Surrogate-model predictions for materials that may not exist (not first-principles results)

* Ti2Nb2Al12NiRu (space group P-3m1): ML-DFT (r2SCAN) formation energy -0.46 eV atom⁻¹